Surrogate-model predictions

## cubic calcium fluoride in Fm-3m, interstitial nickel complexed with a carbon atom occupying a calcium lattice site
ML-predicted HSE results
association energy (positive if bound) for (C(Ca)–Ni(i)) (q = +5) from C(Ca) (q = +2) + Ni(i) (q = +3): -0.79 eV

## corundum (alumina), tungsten atom occupying an aluminum lattice site complexed with a tellurium atom occupying an oxygen lattice site
estimated HSE results
remark: shallow levels aren't counted
transition level ε(-2/-3) measured from the VBM: 7.87 eV

## cubic carbon in Fd-3m, silicon substitutional complexed with a nitrogen substitutional
ML-estimated HSE results
remark: shallow levels aren't counted
transition level ε(+1/0) measured down from the CBM: 1.72 eV

## rutile SnO2 in P42/mnm, C on Sn's site next to Zn on Sn's site
ML-HSE results
remark: shallow levels aren't counted
transition level ε(-1/-2) measured from the VBM: 1.69 eV